Predictions of a model fitted to DFT for known or invented materials

[ML-RPBE] Cu3Pt(001) surface (P4/nmm): RPBE ΔE_ads(*H) = -0.07 eV
[ML-RPBE] Na3Y3Si5Au10(112) surface (I-4): DFT-RPBE HCOO adsorption energy = -2.42 eV
[ML-RPBE] Lu3Pt2Mg (C2), (100) surface: DFT-RPBE CO adsorption energy = -1.41 eV
[an ML model of the study of adsorption in HSE06+D4 (starting from r2SCAN's structures)] Fe3Co3Rh2(010) surface (Amm2): HSE06-D4 adsorption energy of CO = -1.98 eV